Properties predicted by machine learning for known or invented materials (not first-principles results).

With ML-hybrid DFT (HSE06), we obtain for Ag2GaAlTe4 in I-4, tetragonal a predicted VBM–CBM gap of 1.63 eV.
Calculations on B12H10FBr3O in P21, monoclinic with ML-hybrid DFT (HSE06) yield a predicted VBM–CBM gap of 5.01 eV.
With ML-hybrid DFT (HSE06), we obtain for BaRh2HgSb in P21/m, monoclinic a predicted VBM–CBM gap of 0.00 eV.
With ML-hybrid DFT (HSE06), we obtain for C10H16Cl2Si2 in P21/c, monoclinic a predicted VBM–CBM gap of 5.36 eV.
Calculations on MoBrF3 in C2/m with ML-hybrid DFT (HSE06) yield a predicted VBM–CBM gap of 1.25 eV.
With ML-hybrid DFT (HSE06), we obtain for KRbBe2As2 in Pnma, orthorhombic a predicted VBM–CBM gap of 2.15 eV.
With ML-hybrid DFT (HSE06), we obtain for BaSeO3 in P21/m a predicted VBM–CBM gap of 5.25 eV.
Calculations on Sc19As2Ru4Se6 in Imm2, orthorhombic with ML-hybrid DFT (HSE06) yield a predicted VBM–CBM gap of 0.00 eV.